Estimates for ideal, clean interfaces

HfGe₂ (010)/Ti₃SiC₂ (0001) by ML-estimated r2SCAN+rVV10 => work of separation 4.7 J/m²
Li₃P (10-10)/GaSb (111)B by ML-estimated r2SCAN+rVV10 => work of separation 1 J/m²
Pd (111)/MgCu₂ (100) by ML-estimated r2SCAN+rVV10 => work of separation 3.5 J/m²
Pm-3m TiRe(110) on Fdd2 Ag2O3(010) by ML-estimated r2SCAN+rVV10 (remark: this method failed a lab check: work of separation) => work of separation 9 J/m²